Estimates from a network trained on simulations for materials that may not exist (not calculations).

Formula & Method & Remark & Work of separation [J m⁻²] \\
\hline
film of ZnF$_{2}$(110) [P4$_{2}$/mnm] on Cu$_{3}$VS$_{4}$(110) [P$\bar{4}$3m] & ML-r²SCAN+rVV10 & this method failed a lab check & 0.65 \\
film of ThSe(100) [Fm$\bar{3}$m] on GaAs(110) [F$\bar{4}$3m] & ML-r²SCAN+rVV10 & this method failed a lab check & 1.23 \\
I4/mcm Mo2B(001) on Fm-3m Ag(111) & ML-r²SCAN+rVV10 & this method failed a lab check & 3.23 \\
film of SnO$_{2}$(100) [P4$_{2}$/mnm] on Cu$_{2}$CdSiTe$_{4}$(001) [I$\bar{4}$2m] & ML-r²SCAN+rVV10 & this method failed a lab check & 0.49 \\
film of LaS(100) [Fm$\bar{3}$m] on AgAlO$_{2}$(10$\bar{1}$0) [P6$_{3}$/mmc] & ML-r²SCAN+rVV10 & this method failed a lab check & 1.44 \\
film of TlInS$_{2}$(10$\bar{1}$2) [P6$_{3}$/mmc] on SnTe(110) [Fm$\bar{3}$m] & ML-r²SCAN+rVV10 & this method failed a lab check & 0.49 \\
film of Pd$_{3}$Sn(100) [Pm$\bar{3}$m] on Ge(111) [Fd$\bar{3}$m] & ML-r²SCAN+rVV10 & this method failed a lab check & 3.12 \\
Fm-3m Cu(111) on Cmcm ZrGe2(010) & ML-r²SCAN+rVV10 & this method failed a lab check & 2.92 \\